Calculated results with some random noise added

1. alpha-quartz SiO2 in P3221, N on O's site next to interstitial Cu: approximate DFT-HSE06 (remark: the host may rearrange around N_O–Cu_i(-2)) (0/−2) CTL above the VBM 6.76 eV
2. molybdenite (molybdenum disulphide) in P6_3/mmc, nitrogen-for-sulfur substitution neighboring a niobium-for-molybdenum substitution: approximate DFT-HSE06 (−1/−2) CTL above the VBM 1.07 eV
3. θ-Al2O3 in C2/m, Hf on Al's site next to interstitial H: approximate DFT-HSE06 (−1/−2) CTL above the VBM 6.94 eV
4. wurtzite gallium(III) nitride, manganese-for-gallium substitution neighboring a scandium-for-gallium substitution: approximate DFT-HSE06 (+2/+1) CTL above the VBM 0.55 eV
5. IGZO (InGaZnO4) in P2/m, lithium-for-zinc substitution neighboring the gallium vacancy, compositionally ordered alloy: approximate DFT-HSE06 (remark: the host may rearrange around Li_Zn–v_Ga(+2); the host may rearrange around Li_Zn–v_Ga(+1); Li_Zn–v_Ga can rearrange into a lower defect) (+2/+1) CTL above the VBM 0.17 eV
6. HfZrO4 in Pc, Al on Hf's site next to a vacancy of O, an ordered alloy: approximate DFT-HSE06 (0/−1) CTL above the VBM 3.85 eV
7. 2H-tungsten diselenide, tungsten vacancy neighboring the tungsten vacancy: approximate DFT-HSE06 (remark: v_W–v_W(-3) may not be converged) (−2/−3) CTL above the VBM 1.24 eV
8. cubic yttria in Ia-3, nitrogen-for-oxygen substitution neighboring a nitrogen-for-oxygen substitution: approximate DFT-HSE06 (+2/+1) CTL above the VBM 3.06 eV
9. C in Fd-3m, Al on C's site next to Ge on C's site: approximate DFT-HSE06 (0/−1) CTL above the VBM 3.15 eV
10. monoclinic hafnia, titanium-for-hafnium substitution neighboring the nitrogen interstitial: approximate DFT-HSE06 (remark: Ti_Hf–N_i(-3) can rearrange into a lower defect; a lower state of Ti_Hf–N_i(-4) may be missing; Ti_Hf–N_i can rearrange into a lower defect) (−3/−4) CTL above the VBM 4.39 eV
11. zinc-blende indium(III) phosphide in F-43m, cadmium-for-indium substitution neighboring the indium vacancy: approximate DFT-HSE06 (remark: Cd_In–v_In can rearrange into a lower defect; at or just beyond a band edge in HSE06) (−3/−4) CTL above the VBM 1.42 eV
12. tetragonal rutile stannic oxide, nitrogen-for-oxygen substitution neighboring the hydrogen interstitial: approximate DFT-HSE06 (+2/+1) CTL above the VBM 0.75 eV
13. cubic indium(III) oxide, nitrogen-for-oxygen substitution neighboring a zinc-for-indium substitution: approximate DFT-HSE06 (remark: at or just beyond a band edge in HSE06) (−1/−2) CTL above the VBM 3.49 eV
14. β-Ga2O3 in C2/m, Ca on Ga's site next to Si on Ga's site: approximate DFT-HSE06 (+1/0) CTL above the VBM -0.02 eV
15. baddeleyite (zirconium dioxide), chlorine-for-oxygen substitution neighboring a fluorine-for-oxygen substitution: approximate DFT-HSE06 (+4/+2) CTL above the VBM 0.65 eV
16. 4H-silicon carbide in P6_3mc, aluminum-for-silicon substitution neighboring the silicon vacancy: approximate DFT-HSE06 (remark: Al_Si–v_Si(-4) may not be converged; Al_Si–v_Si can rearrange into a lower defect) (−3/−4) CTL above the VBM 3.33 eV